Values estimated by a neural network for real and hypothetical materials.

Calculations on H at an interstitial site (H_i) in orthorhombic KNb3O8 [Cmcm] (at the chemical potential limit most favorable to the defect) with ML-r²SCAN with HSE06 band edges (remark: further charges may be stable) yield an energy of defect formation with the Fermi level at the gap centre of -0.6 eV.

With ML-r²SCAN with HSE06 band edges, we obtain for a Be-for-B substitution (BeB) in rhombohedral RbZn2(BO3)Cl2 [R32] (at the chemical potential limit most favorable to the defect) (remark: further charges may be stable) an energy of defect formation with the Fermi level at the gap centre of 1.4 eV.